Properties predicted by machine learning for real and hypothetical materials (not first-principles results):

## La2AlN3 (C2/c)
ML-hybrid DFT (HSE06) results
estimated band gap: 2.7 eV

## Pt2Si on AlN(0001)
ML-DFT (r2SCAN) results
interface energy: 1.8 J/m²